A fitted model's guesses for possibly hypothetical materials (not calculations):

Crystal & Space group & System & Method & Result \\
\hline
CuAu8As(0001) surface & P-31m & - & ML-DFT-r2SCAN & surface energy 0.7 J/m² \\
YMn6GaGe5 & P-6m2 & (20-23) surface & ML-DFT-r2SCAN & work function 4.2 eV \\